# Surrogate-model predictions

Crystal  Method  Remark  Density ρ [g/cm3]
amorphous S18In18Se64  ML-r2SCAN+rVV10  a learned potential made the glass  4.49
62.6ZnO·17.8In2O3·14.7GeO2·4.9Al2O3 glass  ML-r2SCAN+rVV10  a learned potential made the glass  5.68
Si0.7Lu0.3O0.74N0.74 glass  ML-r2SCAN+rVV10  a learned potential made the glass  4.90
Ge70Se30 glass  ML-r2SCAN+rVV10  a learned potential made the glass  4.97
Si0.51Y0.22Ba0.16Mg0.11O1.219N0.268 glass  ML-r2SCAN+rVV10  a learned potential made the glass  3.90
79Al2O3·11.4Nb2O5·9.5HfO2 glass  ML-r2SCAN+rVV10  a learned potential made the glass  3.92
glassy La75Y25  ML-r2SCAN  a learned potential made the glass  5.78
amorphous Si62Al26B12 oxynitride with 54% N  ML-r2SCAN+rVV10  a learned potential made the glass  2.79
Ge29As30Te41 glass  ML-r2SCAN+rVV10  a learned potential made the glass  5.24
35.1Ga2O3·44.6HfO2·20.3SiO2 glass  ML-r2SCAN+rVV10  a learned potential made the glass  6.21
amorphous Ge34Sb29Se37  ML-r2SCAN+rVV10  a learned potential made the glass  5.23
amorphous Si58Ba29La13 oxynitride with 13% N  ML-r2SCAN+rVV10  a learned potential made the glass  4.17
amorphous La82Si9Ga9 oxide  ML-r2SCAN+rVV10  a learned potential made the glass  5.94
Ga36Te34Se30 glass  ML-r2SCAN+rVV10  a learned potential made the glass  5.09
amorphous Fe51Ti27Nb20As2 oxide  ML-r2SCAN+rVV10  a learned potential made the glass  4.63
glassy Co51Fe14Si8P27  ML-r2SCAN  a learned potential made the glass  7.22
62SnO2·21SiO2·17GeO2 glass  ML-r2SCAN+rVV10  a learned potential made the glass  5.22
46La2O3·34Nb2O5·20Ta2O5 glass  ML-r2SCAN+rVV10  a learned potential made the glass  6.13
Nb35Ca32As17Se16 glass  ML-r2SCAN+rVV10  a learned potential made the glass  4.45
Ta10Ge46S44 glass  ML-r2SCAN+rVV10  a learned potential made the glass  4.44
Lu0.75P0.25O0.403N0.898 glass  ML-r2SCAN+rVV10  a learned potential made the glass  8.34
amorphous La52Li48 oxynitride with 22% N  ML-r2SCAN+rVV10  a learned potential made the glass  5.25
57SnO2·16.3In2O3·26.7GeO2 glass  ML-r2SCAN+rVV10  a learned potential made the glass  6.21
amorphous Bi76Mo24 oxide  ML-r2SCAN+rVV10  a learned potential made the glass  7.76